Estimated by a model fitted to DFT

| formula | system | theory | remark | result |
|---|---|---|---|---|
| hexagonal La2O3 | phosphorus substituting for oxygen next to tungsten at a lanthanum site | ML-predicted HSE06 | shallow levels aren't counted | energy of the +6/+4 transition above the valence band top 1.87 eV |
| hafnon, HfSiO4 | Cu in place of one Hf atom paired with Ge replacing a Hf atom | ML-predicted HSE06 | - | binding energy (positive if they attract) (Cu_Hf(0) + Ge_Hf(0) → Cu_Hf–Ge_Hf(0)) 0.43 eV |